Note: every value here is a machine-learned estimate of the named method's result; none was calculated or measured. Some random noise has been added.

The ML-estimated r2SCAN prediction for the solute segregation energy (energy with the dopant at its preferred interface site less that with it in the semiconductor) of S substituting for Si sitting between the Pd3B (relaxed from COD 1511295) film and the Si(001) surface (remark: an idealized interface) is -2.7 eV.
In this work, the best-site segregation energy (interface minus semiconductor interior) for a substitutional S atom at the interface that SiGe(001) forms with CoSi2 (remark: an idealized interface) at the ML-estimated r2SCAN level is -1.9 eV.
Density functional theory with ML-estimated r2SCAN puts the segregation energy (best interface site versus semiconductor bulk, negative values favour pile-up) for Ga substituting for Si at an interface site in the Ca/SiGe(110) stack (remark: an idealized interface) at -0.44 eV.
The interfacial segregation energy that ML-estimated r2SCAN assigns to one Ga atom in place of a host Ge atom at the Ge(111) face beneath a layer of Hf5Si3 (remark: an idealized interface) is -0.73 eV.
Our ML-estimated r2SCAN estimate of the segregation energy (final minus initial energy as the dopant leaves the semiconductor interior for the best interface site) for a single Au interstitial at the boundary between Si(110) and a film of V3Ge (relaxed from COD 1538974) (remark: an idealized interface) is -3.1 eV.
In the case of the TaC/Ge(001) interface with Be on the Ge sublattice (remark: an idealized interface), the segregation energy (dopant energy at the best interface site minus that inside the semiconductor) from ML-estimated r2SCAN is -1.50 eV.
ML-estimated r2SCAN predicts the segregation energy (negative when the best interface site is more stable than a site inside the semiconductor) for the N interstitial at the junction of EuSi2 and SiGe(001) (remark: an idealized interface) to be about -3.50 eV.
For Ga on a host lattice site at the boundary between SiGe(001) and a film of amorphous Hf0.9Si0.1O1.45N0.36 (remark: an idealized interface; a learned potential made the glass), ML-estimated r2SCAN gives the interface segregation energy (referenced to the dopant inside the semiconductor, negative if the best interface site attracts it) as 0.3 eV.
